Rough figures, taken from calculations and perturbed at random

With approximate HSE06, we obtain for Ga on In's site next to Mo on In's site in bixbyite In2O3 (space group Ia-3) a complex binding energy, Ga_In(0) + Mo_In(+3) → Ga_In–Mo_In(+3) of 0.3 eV.
With approximate HSE06, we obtain for Al in place of one Si atom paired with substitutional C on the Si sublattice in 3C-SiC a transition level above valence band (+1/0) of -0.07 eV.
With approximate HSE06, we obtain for Mg on Hf's site next to Ti on Hf's site in o-HfO2 (space group Pca21) a binding energy for Mg_Hf(-2) + Ti_Hf(-1) → Mg_Hf–Ti_Hf(-3) of -0.26 eV.
Calculations on the Si_Zr-Ta_Zr pair in baddeleyite (ZrO2) with approximate HSE06 (remark: some electrons of Si_Zr–Ta_Zr(-2) may be the host's own; some electrons of Si_Zr(-2) may be the host's own) yield a binding energy (Fermi level at the conduction band's bottom) of -0.13 eV.
With approximate HSE06, we obtain for a complex of carbon in place of one oxygen atom and substitutional magnesium on the silicon sublattice in low quartz (SiO2) (remark: C_O–Mg_Si(-3) may not be converged; C_O–Mg_Si(-4) may not be converged) a thermodynamic -3/-4 level above the valence band of 7.27 eV.
With approximate HSE06, we obtain for the In_Ga-V_Ga pair in wurtzite GaN (remark: In_Ga–v_Ga can rearrange into a lower defect) a thermodynamic -2/-3 level above the valence band of 2.65 eV.
Calculations on the nearest-neighbour configuration of one N atom in place of a host O atom and the F-on-O substitution in α-Al2O3 with approximate HSE06 yield a stabilization energy of the pair in F_O(+1) + N_O(+1) → F_O–N_O(+2) of -0.18 eV.
Calculations on a Zr_Al substitution beside a Mg_Al substitution in wurtzite AlN with approximate HSE06 yield a binding energy evaluated at the conduction band's bottom of -0.04 eV.
Calculations on Sb on Si's site next to interstitial C in silicon with approximate HSE06 yield an equilibrium binding energy at the conduction band's bottom of 0.67 eV.
With approximate HSE06, we obtain for a complex of germanium in place of one gallium atom and nitrogen replacing an oxygen atom in beta-Ga2O3 (space group C2/m) a binding energy (attraction positive) for Ge_Ga(+1) + N_O(0) → Ge_Ga–N_O(+1) of -0.19 eV.
With approximate r2SCAN, we obtain for the interstitial K atom with charge +1 in SnO2 (rutile) a migration enthalpy (along [0 0 1]) of 0.29 eV.
With approximate HSE06, we obtain for the nearest-neighbour pair of a single N atom replacing S and a single Mo atom replacing W in bulk 2H-WS2 a binding energy (positive if they attract) (Mo_W(0) + N_S(0) → Mo_W–N_S(0)) of -0.07 eV.
With approximate HSE06, we obtain for the 1NN complex of Li occupying one Mg site with the Li-on-Mg substitution in rock-salt MgO a binding energy at E_F = mid-gap of -0.65 eV.
Calculations on the O_As-Si_Ga complex in cubic GaAs with approximate HSE06 yield a CBM-referenced depth of ε(+2/0) of 0.6 eV.
Calculations on vacancy-mediated S diffusion in InP (space group F-43m) (zinc-blende, on P's site, paired with a vacancy of P, charge 0) with approximate HSE06 yield an activation energy for migration (in all three dimensions) of 2.07 eV.
Calculations on the Si-on-La substitution paired with Ge at a site normally held by La at nearest-neighbour distance in hexagonal La2O3 with approximate HSE06 (remark: some electrons of Ge_La–Si_La(-4) may be the host's own; Ge_La–Si_La(-4) may not be converged; the host may rearrange around Ge_La–Si_La(-4)) yield an association energy for Ge_La(-3) + Si_La(-1) → Ge_La–Si_La(-4) of -0.37 eV.